At the ML-r²SCAN+rVV10 level, the Ba–Sn antisite pair in BaPSn [P4/nmm] (charge: 0) shows a close anti-site pair energy of 2.28 eV.
According to ML-r²SCAN+rVV10 with HSE06 band edges, P42/mnm GeO2(110) on R-3m CuAlO2(11-20) has a valence band offset ΔE_v (positive if lower in CuAlO2) of -2.72 eV.